Predictions of a model fitted to DFT for possibly hypothetical materials (not calculations).

## amorphous Sn67Si26Ga7 oxide
ML-r²SCAN+rVV10 results
remark: a learned potential made the glass
mass density ρm: 5.3 g/cc

## B2O6RbSb (space group Pmn21, orthorhombic)
ML-DFT-HSE06 results
clamped-ion dielectric permittivity ε(∞): 2.7